Estimates, from a fitted model

For each compound: ML-estimated ΔH_f [eV/at.]; ML-estimated highest optical phonon frequency [wavenumbers]
tungsten carbide W₇C₃: -0.05 702
arsenic pentaselenide (As₂Se₅): -0.08 300
Rb4MgBr6: -2.0 210
Tm₃PO₇: -3.6 1041
AlIO: -2.2 885
ZnSb₄Te₈: -0.18 171
europium silicide Eu₃Si₈: -0.47 403
intermetallic Re₀.₇Os₀.₃ (P6₃/mmc): -0.12 177
intermetallic Sc₂Ni: -0.38 253
silver tungsten nitride Ag₃WN₃: 0.17 859
Br₄Os: -0.31 288
intermetallic RuAu (Fm3̄m): 0.30 173
Pd2Pb: -0.32 181
intermetallic LiCa: -0.03 259
magnesium copper chloride MgCuCl₄: -1.5 404
CeC: -0.47 655
Na₃H₆XeF₁₁: -2.0 1830
potassium scandium bromide K₃ScBr₆ (P3̄1c): -2.0 247
MgTeO4: -1.9 813
NiO₁₃W₆: -1.9 807
yttrium indium gallium antimonide YIn₃GaSb₅: -0.35 205
intermetallic TbMnAl₃: -0.42 375
hafnium trifluoride (HfF₃): -3.6 571
Mg2Se: -0.9 275